ML estimates for known or invented materials.

Formula & Space group & Functional & Predicted bandgap energy [eV] \\
\hline
triclinic AlPSe$_{3}$S & P1, No. 1 & ML-HSE & 2.45 \\
triclinic Ni$_{3}$Ca$_{2}$ScS$_{6}$O$_{24}$ & P1, No. 1 & ML-HSE & 1.20 \\
monoclinic Bi$_{2}$Sr$_{2}$O$_{5}$ & P2$_{1}$/m, No. 11 & ML-HSE & 3.28 \\
Al31Mn2Se15As16 & P1 & ML-HSEsol & 1.44 \\
Ag6Cd3Cr4Se9Te3 & P1 & ML-HSE & 0.35 \\
C14H15FeNO2 & P21 & ML-HSE & 4.33 \\
CuGaBr2 & R-3m & ML-QSGW & 3.62 \\
orthorhombic PdCd & Immm, No. 71 & ML-HSE & 0.00 \\
MgGa2TeS6 & C2/c & an ML model of an optimally tuned hybrid & 2.33 \\
orthorhombic SiZn$_{2}$In & Pmmn, No. 59 & ML-HSE & 0.00 \\
Mg6WN8Se & Pm & ML-DD-r2SCANH with spin-orbit coupling & 4.67 \\
tetragonal GaZn$_{2}$BaSi & I4mm, No. 107 & ML-HSE & 0.00 \\
tetragonal MnAc$_{2}$O$_{2}$Se$_{2}$ & P$\bar{4}$m2, No. 115 & ML-G0W0 with spin-orbit coupling & 3.30 \\
Ca5TiCd2P2Se6 & P1 & ML-evGW0 & 2.39 \\
hexagonal PbRb$_{2}$Te$_{2}$ & P$\bar{6}$, No. 174 & ML-HSE & 1.68 \\
orthorhombic Ba$_{3}$ScB$_{3}$O$_{9}$ & Imm2, No. 44 & ML-GW (G0W0 from r2SCAN) & 7.04 \\